Surrogate-model predictions

hexagonal MoC(11-20) on top of hexagonal Ti(0001) was studied in ML-predicted r2SCAN+rVV10, where its work of separation equals 6.06 J/m².